Estimates, from a fitted model

For each compound: ML-estimated band gap [eV]; ML-estimated atomic volume [Å³ per atom]; ML-estimated highest zone-centre phonon frequency [cm⁻¹]
Zn$_6$O$_5$Cl$_2$, 3.65, 14.96, 644
K$_2$Au$_{0.99}$Ag$_{0.01}$BiS$_4$, 1.54, 27.0, 351
LiBa$_3$Bi$_{0.3}$Ir$_{1.7}$O$_9$, 0.86, 13.98, 781
Au$_2$Rb$_3$Br$_9$, 1.71, 34.1, 247
Au$_{1.6376}$Ca$_{0.1424}$Se, 1.03, 22.1, 241
Mo$_2$GaLiSe$_8$, 1.40, 25.2, 424
Ca$_{0.92}$Cu$_{0.08}$CN$_2$, 3.04, 13.68, 2224
Fe$_2$Ge$_{0.96}$Ba$_{0.04}$O$_4$, 2.31, 10.95, 766
CaIn$_2$O$_{3.68}$Se$_{0.32}$, 3.26, 13.54, 597
CsScO2, 4.90, 18.71, 636
MoGa$_9$As$_8$P$_3$, 1.16, 21.6, 381
Cu$_{1.927}$Na$_{0.123}$Mn$_{0.98}$Sn$_{0.99}$Se$_4$, 1.25, 23.9, 255
TaLiTeO$_6$, 3.76, 11.31, 871
Zn$_{1.8}$Hg$_{0.2}$In$_2$S$_5$, 2.66, 22.5, 397
Zn$_{0.96}$Hg$_{0.04}$Te, 2.00, 28.2, 189
Ga$_2$Li$_2$SiS$_6$, 4.07, 20.4, 546
K$_2$V$_4$O$_{11}$, 1.93, 14.50, 1044
RuSi$_{0.57}$Ge$_{0.43}$, 0.21, 13.34, 416
Hg$_2$SiSe$_4$ (Pnma, #62), 1.66, 25.7, 444
CaMg$_{0.74}$Zn$_{1.26}$N$_2$, 2.34, 12.67, 565
Pm-3m Ca0.02Sr0.98B6, 1.40, 10.60, 1241
Ga$_2$Se$_{0.2}$Te$_{2.8}$, 1.14, 30.7, 256
K$_{1.8}$Rb$_{0.2}$PdSe$_2$, 1.51, 27.6, 242
Rb$_{0.5}$Li$_{0.5}$IO$_3$, 4.21, 16.33, 827
HoSiAgSe$_4$, 2.15, 24.3, 409
In$_2$HgS$_{3.8}$O$_{0.2}$, 1.76, 22.4, 381
BiTiO3, 2.53, 12.52, 710
Pr$_{0.1}$La$_{0.9}$OBr, 5.22, 21.2, 464
CoNbO$_3$, 2.10, 10.97, 750
Ba1.99Ca0.01PSbSe5, 1.70, 30.2, 415
In$_6$GeSe$_{11}$, 1.68, 27.7, 277
KAlN$_4$H$_8$, 4.52, 10.06, 3403